Machine-learning estimates for real and hypothetical materials (not calculations)

When antimony monoiodide (space group C2/m) (at 300 K) is calculated with ML-r2SCAN+rVV10, the κ_ph is 1.05 W/(m K).
When LiBaCoF6 (space group P-31c) is calculated with ML-r2SCAN + SOC, the coefficient α of the SOC-induced valence-band spin splitting is 0.0000 eV Å.
We ran ML-r2SCAN+U and HSE06 on Ti11CuO24 (space group P1) and found that its absolute hydrostatic piezoelectric constant d_h is 2.77 pC/N.
We ran ML-r2SCAN on NaNbO3 (space group R3c) and found that its c-axis hole effective mass is 4.1 mₑ.
When WTi2N (space group C2221) is calculated with ML-r2SCAN, the average volume per atom is 13.0 Å3/atom.
When Mg3Ir2Al2 (space group R-3m) is calculated with ML-r2SCAN, the cohesive energy including spin-orbit coupling is 4.18 eV per atom.
We ran ML-r2SCAN on SrCaPbN2 (space group P-1) and found that its cohesive energy of the solid is 3.86 eV per atom.
We ran ML-r2SCAN on PuNpAs4Au10S4 (space group P-3m1) and found that its calculated density is 10.8 g/cm^3.
We ran ML-HSE06 on CdCo3O4 (space group Pca21) and found that its sub-bandgap reflectance is 0.126.
We ran ML-r2SCAN+rVV10 on ScS2 (space group C2/m) (at 300 K) and found that its median mean free path of heat carriers is 25.9 nm.
We ran ML-r2SCAN on BaRh3In2 (space group P-3m1) and found that its calculated density is 8.79 g/cm^3.
We ran ML-r2SCAN+rVV10 and r2SCAN on Pb3GeS4 (space group Pmn21) and found that its maximum g_33 over all directions is 138 mV m/N.